Machine-learning estimates, not calculations

We ran ML-HSE06 on Hf on C's site next to Hf on C's site in 4H-SiC (remark: shallow levels aren't counted) and found that its energy of the +1/0 transition below the conduction band bottom is 1.39 eV.

When Sb at a site normally held by Si next to one Nb atom in place of a host Si atom in α-quartz SiO2 is calculated with ML-HSE06 (remark: shallow levels aren't counted), the E_C − ε(-1/-2) is 0.99 eV.

We ran surrogate HSE06 on the first-neighbour pair formed by Zr occupying one In site and K occupying one In site in bixbyite In2O3 (remark: shallow levels aren't counted) and found that its 0/-1 level below the conduction band minimum is 1.87 eV.

When F on N's site next to interstitial Cu in BN in F-43m is calculated with ML-predicted HSE06 (remark: shallow levels aren't counted), the transition level below conduction band (+2/+1) is 3.7 eV.

When C on La's site next to Hf on La's site in hexagonal La2O3 is calculated with ML-HSE06 (remark: shallow levels aren't counted), the -3/-4 level below the conduction band minimum is 1.04 eV.

When the W_Hf substitutional defect in the first coordination shell of substitutional Ta on the Hf site in polar orthorhombic HfO2 is calculated with estimated HSE06 (remark: shallow levels aren't counted), the distance of the -5/-7 level below the conduction band is 0.32 eV.

We ran ML-predicted HSE06 on a nearest-neighbor pair of substitutional Si on the Sn sublattice and a C atom occupying an O site in rutile SnO2 (remark: shallow levels aren't counted) and found that its CBM-referenced depth of ε(+4/+2) is 1.17 eV.